Q: What does ML-r2SCAN+rVV10 with HSE06 band edges give for Hf(0001) on NaF(110) (rock salt structure)?
A: The electron barrier height is 1.72 eV.

Q: What does ML-HSE06 on a learned potential's paths give for vacancy-mediated Sc self-diffusion in P5 Sc1 [P2_1/m] (ion charge: 3, path: the easiest)?
A: The activation energy for migration is 1.67 eV.

Task: estimate the ML-r2SCAN+rVV10 result for cubic C(110) covered by monoclinic Al2Ge2O7(110), fit 4 (remark: this method failed a lab check).
Answer: work of separation W_sep 1.27 J/m²

Q: What does ML-r2SCAN+rVV10 with HSE06 band edges give for cubic CaS(100) covered by tetragonal Zr2Ni(110) (remark: this method failed a lab check)?
A: The electron barrier height is 0.44 eV.

Q: What does ML-r²SCAN give for a Cd1 Se2(100) slab [Pa-3]?
A: The VBM depth below vacuum is 5.08 eV.

Q: What does ML-r2SCAN+U give for the bismuth–titanium anti-site defect pair in Bi2Ti4O11 (bismuth tetratitanate) [C2/c] (charge: 0)?
A: The ΔE for site exchange of a nearby atom pair is 2.64 eV.

Q: What does ML-r2SCAN+rVV10 give for Na2Pt(OH)6 [P-3]?
A: The effective mass of electrons is 1.62 m_0.

Task: estimate the ML-HSE result for C5 Mn1 N6 Ni2 [P2_1].
Answer: estimated band gap E_g 3.00 eV

Q: What does ML-r²SCAN give for Zr3WC [Cmcm]?
A: The ρ(300 K) is 64 micro-ohm cm.

Task: estimate the ML-HSE result for H10 O16 S1 V8 [P-1].
Answer: estimated band gap E_g 2.20 eV

Q: What does ML-r²SCAN give for Ag3 Cu7 La2 Si14 [Fm-3m]?
A: The rigidity modulus is 57 GPa.

Q: What does ML-r²SCAN give for C2 O1 Zr4 [Fd-3m]?
A: The rigidity modulus is 106 GPa.